- KI (space group Cmcm): ML-r2SCAN+rVV10 vibrational free energy (1000 K) -586 meV/atom
- MgZr4Sc2NiN2O10 (space group P2_1/c): ML-DFT-r2SCAN vibrational free energy (1000 K) -195 meV/atom
- AgMg3Se4 (space group Pm-3m): ML-DFT-r2SCAN vibrational free energy (1000 K) -424 meV/atom
- Sr3Sc3Ag3W3Se5S20 (space group P3): ML-DFT-r2SCAN vibrational free energy (1000 K) -384 meV/atom
- BaSbF5 (space group Pbcm): ML-DFT-r2SCAN vibrational free energy (1000 K) -360 meV/atom
- SrAg2SiS4 (space group I222): ML-DFT-r2SCAN vibrational free energy (1000 K) -406 meV/atom
- Dy5V3CdIn6 (space group I4/mcm): ML-DFT-r2SCAN vibrational free energy (1000 K) -487 meV/atom
- perovskite LuCrO3: ML-r2SCAN+U vibrational free energy (1000 K) -204 meV/atom
- GaAlS3 (space group R32): ML-DFT-r2SCAN vibrational free energy (1000 K) -293 meV/atom
- Ca2YCoS5 (space group Cmc2_1): ML-DFT-r2SCAN vibrational free energy (1000 K) -357 meV/atom
- AgAsIn4S8 (space group R3m): ML-DFT-r2SCAN vibrational free energy (1000 K) -398 meV/atom
- Gd6HfBi6O20 (space group P1): ML-DFT-r2SCAN vibrational free energy (1000 K) -303 meV/atom
- Na3B4H13 (space group Fm-3m): ML-DFT-r2SCAN vibrational free energy (1000 K) 0 meV/atom
- CeV4Se8 (space group P6_3/mmc): ML-DFT-r2SCAN vibrational free energy (1000 K) -385 meV/atom
- CoAg2RhS4 (space group P21/m): ML-DFT-r2SCAN vibrational free energy (1000 K) -344 meV/atom
- CaSc2Te4 (space group Pnma): ML-DFT-r2SCAN vibrational free energy (1000 K) -465 meV/atom
- TiGe2O6 (space group C2/c): ML-DFT-r2SCAN vibrational free energy (1000 K) -187 meV/atom
- Ag2Ga2SiS6 (space group Cc): ML-DFT-r2SCAN vibrational free energy (1000 K) -367 meV/atom
- Ag2MgGeSe4 (space group P63mc): ML-DFT-r2SCAN vibrational free energy (1000 K) -480 meV/atom
- CoFeF4 (space group Cmc2_1): ML-r2SCAN+U vibrational free energy (1000 K) -285 meV/atom
- Ag2SnF6 (space group P2_1/c): ML-DFT-r2SCAN vibrational free energy (1000 K) -384 meV/atom
- MnMoO4 (space group I4_1md): ML-r2SCAN+U vibrational free energy (1000 K) -202 meV/atom
- SrB2O4 (space group R-3c): ML-DFT-r2SCAN vibrational free energy (1000 K) -138 meV/atom
- Y3O4F (space group Cmcm): ML-DFT-r2SCAN vibrational free energy (1000 K) -248 meV/atom